- CaCu5Al7 (#44): ML-r2SCAN formation energy per atom -0.29 eV atom⁻¹
- Sr2InSn3Au6 (I4mm), neutral Au vacancy, Au-rich: ML-r2SCAN E_f 0.44 eV
- CuZn(110) on Si-ended La2SiO5(010) (X1 oxyorthosilicate structure): ML-r²SCAN+rVV10 with HSE06 band edges Schottky barrier height for electrons 2.31 eV
- Sr3CdO4 (#221), temp. 300 K: ML-r2SCAN monoisotopic lattice thermal conductivity 5.8 W/(m·K)
- La solute in Mo at 750 K: ML-r2SCAN ΔG_seg (bulk → GB) -2.14 eV
- Sr7In3O2 (#65): ML-r2SCAN ħω_p 2.25 eV
- LaFe2Zn (#51): ML-r2SCAN formation energy per atom -0.06 eV atom⁻¹
- YSn3 contact on AlGaAs2 (001): ML-r2SCAN areal energy density of the interface 0.02 J/m²
- Sr2Pd(PO4)2 (#12): ML-r2SCAN electron effective mass m* 2.58 m0
- a-Ga11As7Te82: an ML model of a learned potential density ρ 5.58 g/cm^3
- ReSi contact on BP (001): ML-r2SCAN areal energy density of the interface 1.62 J/m²
- ScAs3H2C3IBr (#2): ML-r²SCAN+rVV10 electron effective mass m* 1.76 m0